Values estimated by a neural network for possibly hypothetical materials

crystal; space group; case; functional; result
CsBrCl; I4/mmm; -; ML-r2SCAN+rVV10 shifted to the HSE06 gap; direct absorption onset at α = 1 μm⁻¹ 3.54 eV
Ca8Pd2Au3; No. 65; -; ML-r2SCAN; ε″ (interband, 5 eV) 4.07
MgSb2Se6; No. 12; at 300 K; ML-r2SCAN; κ_lat (grain size 100 nm) 2.74 W/(m·K)
Zr2TaC3; No. 25; -; ML-r2SCAN; Fermi velocity vF (rms) 7.66 ×10⁵ m/s
PrGa2AlSi2; No. 65; -; ML-PBEsol; ρ_calc 5.33 g cm⁻³
Ta6Nb6Mo15W2; No. 59; -; ML-r2SCAN; Fermi-level density of states 0.485 per eV per atom
SrZn2F6; No. 162; -; ML-r2SCAN+U shifted to the HSE06 gap; zero-frequency electronic refractive index 1.446
Ti2MnPd3; Cmmm; -; ML-r2SCAN; density of states at the Fermi level 0.68 per eV per atom
TaTi9; No. 123; -; ML-r2SCAN; mean imaginary dielectric constant ε₂ due to interband transitions at wavelengths of 800 to 2500 nm 34.5
KCsPuBr6; P-31c; -; ML-r2SCAN+rVV10; energy separation to the next valence band of the same spin 0.000 eV
WSeO; P63mc; -; ML-r2SCAN+rVV10 and r2SCAN; (e31,f²/ε)_max 1.06 GPa
CaLa3Ga4Ni2Pt; No. 189; -; ML-r2SCAN; Re(ε) at 633 nm -1.4
CdAl2S4; No. 227; -; ML-r2SCAN; vibrational Helmholtz energy A_vib at 50 K 46.0 meV per atom
LiAlTa2WO10; No. 113; -; ML-PBE0; magnetic moment per atom 0.000 μ_B/atom
PrTiMn2P3RhO15; No. 186; -; ML-r2SCAN+U shifted to the HSE06 gap; α_direct at λ = 589 nm 0.1 per μm
Na4UF8; No. 62; -; ML-r2SCAN+U shifted to the HSE06 gap; double refraction for 589 nm light 0.0142
Na2SrCeS4; P2/m; -; ML-r2SCAN shifted to the HSE06 gap; direct absorption onset at α = 1 μm⁻¹ 2.44 eV
Mo12Ga3Ge; No. 47; -; ML-r2SCAN; ε″ (interband, 1.5 eV) 35.5
Mn4Fe8Ir12Rh15; No. 111; -; ML-r2SCAN; reflectance at 650 nm 70.4 %
Rb2Pu(AlO3)2; No. 166; -; ML-r2SCAN shifted to the HSE06 gap; ideal solar cell efficiency for a 0.5 μm thick absorber with direct absorption only 1.1 %
Mg2CdP2; No. 156; -; ML-r2SCAN; polaron effective mass mp* (holes) 0.63 m0
Mg2ZnGeO4; No. 7; -; ML-r2SCAN; magnetic moment per atom 0.000 μ_B/atom
SrLa5W2O12Cl5; P-1; -; ML-r2SCAN+rVV10; spacing of the two lowest CBs 0.05 eV
Sr2Ti6NiSn3Sb5C4; P4mm; -; ML-r2SCAN; largest principal value of ωp 3.77 eV
Tl3OBr; No. 194; -; ML-r2SCAN+rVV10; electron effective mass in the ab plane 0.31 m0
Sr3Cr2ZrO9; No. 5; -; ML-r2SCAN+U; stiffness coefficient c13 104 GPa
Fm-3m VN(100) on P212121 Sb2O5(100); -; -; ML-r2SCAN+rVV10; closest atomic contact across the interface 1.80 Å
SmMn(SO3)2I; No. 2; -; ML-r2SCAN+U and HSE06; highest polar LO phonon frequency 1099 cm-1
NaCrMo2O8; No. 164; -; ML-r2SCAN+U shifted to the HSE06 gap; zero-frequency electronic refractive index 1.96
Cu2Ge4Ru2Pt9; Pmc21; -; ML-r2SCAN; Fermi velocity vF (rms) 3.18 ×10⁵ m/s
Y3Cu3Sn2; No. 63; -; ML-r2SCAN; μ_0M_s 0.041 T
GeAsP; No. 5; -; ML-r2SCAN+rVV10 shifted to the HSE06 gap; zero-frequency electronic refractive index 3.41